## orthorhombic Ti₂FeSi₂ (No. 71)
ML-r²SCAN results
E: 245 GPa

## Hf3Zn4Ge4 (R3)
ML-r²SCAN results
ρλ figure of merit along the worst transport axis: 29.0 ×10⁻¹⁶ Ω m²

## cubic GaSb (110) on top of TiO₂ (110) [P4₂/mnm], coincidence cell 3
ML-r2SCAN+rVV10 with HSE06 band edges results
conduction band lineup (GaSb measured from TiO₂): 0.26 eV

## orthorhombic Rh₈Sn₂As (No. 71)
ML-r²SCAN results
plasmonic FOM (−Re ε/Im ε) at 633 nm: 0.28

## orthorhombic Y₆Zr₂TiMo₃Rh₃ (No. 35)
ML-r²SCAN results
bulk modulus B: 97 GPa

## tetragonal AgMnCrS₄ (No. 91)
ML-r²SCAN results
longitudinal wave speed cL: 5.29 km/s

## orthorhombic LiSmTiO₄ (No. 62), at 300 kelvin
ML-r²SCAN results
frequency at 50% cumulative lattice thermal conductivity: 55.7 cm^-1

## triclinic Mg₂Cu₂SiBi₈O₁₈ (No. 1), at 300 kelvin
ML-r²SCAN results
median group velocity vg of the heat carriers: 1.72 km/s